Estimates for ideal, clean interfaces

orthorhombic ScGe$_2$(021)/C49 ZrSi$_2$(010) interface / estimated r²SCAN+rVV10 / interfacial work of separation: 2.87 J/m2